Machine-learning estimates, not calculations

Pm-3m HfRu(110) on Fm-3m CdF2(110) by ML-r2SCAN+rVV10 (remark: this method failed a lab check: work of separation) → work of separation 2.5 J/m²
hexagonal ZrB2 (11-20)/trigonal CaZn2As2 (0001) by ML-r2SCAN+rVV10 (remark: this method failed a lab check: work of separation) → work of separation 2.2 J/m²
P42/n Zr3Ge(100) on R-3m CdCN2(01-12) by ML-r2SCAN+rVV10 (remark: this method failed a lab check: work of separation) → work of separation 2.2 J/m²
hexagonal Be (10-10)/rock-salt PaAs (100) by ML-r2SCAN+rVV10 → work of separation 2 J/m²
tetragonal CuAu (001)/orthorhombic La2TiO5 (100) by ML-r2SCAN+rVV10 (remark: this method failed a lab check: work of separation) → work of separation 1.4 J/m²
monoclinic Ta2Se3 (10-1)/cubic ZnSe (110) by ML-r2SCAN+rVV10 (remark: this method failed a lab check: work of separation) → work of separation 0.3 J/m²
cubic LuMg (100)/orthorhombic Sb2S3 (100) by ML-r2SCAN+rVV10 (remark: this method failed a lab check: work of separation) → work of separation 4.3 J/m²
CuAu(101) on Si-ended V3Si(111) (A15 structure) by ML-r2SCAN+rVV10 (remark: this method has passed no lab check, and failed one on pairs that react) → work of separation 3.1 J/m²
trigonal CaZn2As2 (0001)/cubic AlAs (111)A by ML-r2SCAN+rVV10 → work of separation 1.3 J/m²
hexagonal MoN (10-10)/cubic PdCu3 (100) by ML-r2SCAN+rVV10 → work of separation 3.1 J/m²
L21 Co2FeAl (111)/rhombohedral PtTe (0001) by ML-r2SCAN+rVV10 → work of separation 2.5 J/m²
Pm-3m RuAl(110) on P41212 SiO2(001) by ML-r2SCAN+rVV10 (remark: this method failed a lab check: work of separation) → work of separation 1.8 J/m²
rhombohedral Ni3S2 (01-12)/hexagonal LaCu2 (10-11) by ML-r2SCAN+rVV10 → work of separation 2.8 J/m²
cubic TiN (100)/cubic TiNiSn (100) by ML-r2SCAN+rVV10 (remark: this method failed a lab check: work of separation) → work of separation 2 J/m²
orthorhombic PbCl2 (100)/rhombohedral AgScO2 (01-12) by ML-r2SCAN+rVV10 → work of separation 0.6 J/m²
cubic LuS (100)/tetragonal CdZnTe2 (100) [zincblende (110)] by ML-r2SCAN+rVV10 (remark: this method failed a lab check: work of separation) → work of separation 0.7 J/m²
hexagonal Tm (0001)/scheelite-type ZrGeO4 (112) by ML-r2SCAN+rVV10 (remark: this method failed a lab check: work of separation) → work of separation 3.7 J/m²
I41/amd TbAsO4(100) on I41/amd YPO4(100) by ML-r2SCAN+rVV10 → work of separation 1.8 J/m²
cubic ZnS (110)/orthorhombic Sc2S3 (001) by ML-r2SCAN+rVV10 → work of separation 1.2 J/m²
C15 PrMg2 (110)/orthorhombic PtGe2 (110) by ML-r2SCAN+rVV10 → work of separation 2.7 J/m²
γ′-Cu3Al (100)/monoclinic NbAs2 (20-1) by ML-r2SCAN+rVV10 → work of separation 2.4 J/m²
cubic KMgF3 (110)/tetragonal ZnF2 (110) by ML-r2SCAN+rVV10 → work of separation 1 J/m²
WC-type MoP (10-11)/orthorhombic InOF (101) by ML-r2SCAN+rVV10 (remark: this method failed a lab check: work of separation) → work of separation 1.6 J/m²
tetragonal NbAs (101)/fcc Rh (111) by ML-r2SCAN+rVV10 → work of separation 4.1 J/m²